Estimates, from a fitted model

Columns: ML-estimated formation enthalpy [eV/atom]; ML-estimated Debye temperature [kelvin]
rhombohedral Pt3Sr5O8 [R-3m, no. 166]: -2.24, 366
Ti3Yb: 0.00, 282
Cu2InBr2: -0.51, 167
PrSi6: -0.20, 452
Mn5.95Co0.05N5.4: -0.42, 603
Nb0.6V0.4B2: -0.73, 912
Sr0.94Cr0.06O: -3.01, 416
orthorhombic AlHS2 [Pnma, no. 62]: -0.89, 354